Surrogate-model predictions

{"compound": "4H-SiC", "space_group": "P63mc", "system": "Ti on Si's site next to vanadium (V, which isn't a vacancy) on Si's site", "method": "ML-HSE06", "remark": "shallow levels aren't counted", "(+/0) level's depth below the conduction band minimum [eV]": 2.08}
{"compound": "HZO (HfZrO4)", "space_group": "No. 7", "system": "N atom occupying an O lattice site adjacent to a Fe atom occupying a Zr lattice site, alloy in an ordered configuration", "method": "estimated HSE06", "remark": "shallow levels aren't counted", "(+/0) level relative to the valence band maximum [eV]": 2.2}